{"formula": "Fm-3m NbN(100) on Im-3m W(110)", "xc": "ML-r2SCAN+rVV10", "minimum atom–atom distance between film and substrate [Å]": 2.1}